Learned estimates of DFT results for known or invented materials (not simulated directly)

Calculations on IHgO(AsO4) (space group C2/c) with ML-HSE06 yield an estimated least direct gap with spin-orbit coupling of 3.21 eV.
Calculations on Fe2O2(CO3) (space group Aem2) with ML-r2SCAN+rVV10 yield an estimated least direct gap with spin-orbit coupling of 1.57 eV.
With ML-HSE06, we obtain for NaBa3SbO6 (space group R-3c) an estimated least direct gap with spin-orbit coupling of 4.82 eV.
Calculations on Rb3PaGe2Se6 (space group C2/m) with ML-r2SCAN+rVV10 yield an estimated least direct gap with spin-orbit coupling of 1.31 eV.
With ML-HSE06, we obtain for Si18H24Br2 (space group P-1) an estimated least direct gap with spin-orbit coupling of 3.41 eV.
Calculations on TlGa2BiSe2S4 (space group P2_1) with ML-HSE06 yield an estimated least direct gap with spin-orbit coupling of 1.86 eV.
Calculations on ScBeTl6AgTe3S3 (space group Cmcm) with ML-HSE06 yield an estimated least direct gap with spin-orbit coupling of 1.13 eV.
Calculations on K3LiHf2S6 (space group C2/m) with ML-r2SCAN yield an estimated least direct gap with spin-orbit coupling of 2.71 eV.
With ML-HSE06, we obtain for Hg3AsO4I (space group P6_3mc) an estimated least direct gap with spin-orbit coupling of 2.61 eV.
Calculations on Tl2PbBe2F8 (space group R-3m) with ML-r2SCAN+rVV10 yield an estimated least direct gap with spin-orbit coupling of 4.63 eV.
Calculations on TlKPb2F6 (space group Pm) with ML-HSE06 yield an estimated least direct gap with spin-orbit coupling of 4.32 eV.
Calculations on C6H14Br6Ru2Pd (space group R-3m) with ML-r2SCAN+rVV10 yield an estimated least direct gap with spin-orbit coupling of 1.14 eV.
Calculations on Na5PaO5 (space group C2/m) with ML-r2SCAN+rVV10 yield an estimated least direct gap with spin-orbit coupling of 2.75 eV.
Calculations on Rb3NaMg2Sn2 (space group Pm) with ML-r2SCAN yield an estimated least direct gap with spin-orbit coupling of 0.47 eV.
With ML-HSE06, we obtain for ZrF2 (space group P21/m) an estimated least direct gap with spin-orbit coupling of 1.29 eV.
Calculations on C13H20BrNO4 (space group P-1) with ML-HSE06 yield an estimated least direct gap with spin-orbit coupling of 4.59 eV.
With ML-r2SCAN+rVV10, we obtain for CaAu2S2 (space group I4_1/amd) an estimated least direct gap with spin-orbit coupling of 1.48 eV.
With ML-HSE06, we obtain for Ba2SrWO6 (space group Pm-3m) an estimated least direct gap with spin-orbit coupling of 4.10 eV.
With ML-HSE06, we obtain for Mg2Ta2GePb3O13 (space group P2_1/m) an estimated least direct gap with spin-orbit coupling of 2.86 eV.
With ML-HSE06, we obtain for Ca2InNbO6 (space group P-1) an estimated least direct gap with spin-orbit coupling of 5.12 eV.
With ML-HSE06, we obtain for Sr2PbO4 (space group I4/mmm) an estimated least direct gap with spin-orbit coupling of 3.18 eV.
Calculations on Sr2MoO5 (space group I-43m) with ML-HSE06 yield an estimated least direct gap with spin-orbit coupling of 4.22 eV.
With ML-HSE06, we obtain for Na2SnGeTe2S3 (space group R3) an estimated least direct gap with spin-orbit coupling of 2.16 eV.
Calculations on Sb4(N2Se6)3 (space group P2_1/c) with ML-HSE06 yield an estimated least direct gap with spin-orbit coupling of 1.65 eV.
With ML-HSE06, we obtain for Rb2TiI2Br4 (space group C2/m) an estimated least direct gap with spin-orbit coupling of 2.03 eV.
Calculations on Al2Si3N6 (space group Cm) with ML-HSE06 yield an estimated least direct gap with spin-orbit coupling of 5.06 eV.
Calculations on Ge8H6Cu2I2Rh2 (space group Pm) with ML-r2SCAN+rVV10 yield an estimated least direct gap with spin-orbit coupling of 0.81 eV.
Calculations on Ga30H25BBr3N6Tl (space group R3) with ML-r2SCAN+rVV10 yield an estimated least direct gap with spin-orbit coupling of 1.67 eV.
With ML-r2SCAN, we obtain for Na2B2Al2O7 (space group P-3m1) an estimated least direct gap with spin-orbit coupling of 4.95 eV.
Calculations on Ag2CdSeBr2 (space group Cmc2_1) with ML-HSE06 yield an estimated least direct gap with spin-orbit coupling of 2.05 eV.
With ML-GW (G0W0 from r2SCAN), we obtain for AuInSe2 (space group I-42m) an estimated least direct gap with spin-orbit coupling of 2.85 eV.
Calculations on Be2GeON2 (space group I-4m2) with ML-r2SCAN yield an estimated least direct gap with spin-orbit coupling of 3.96 eV.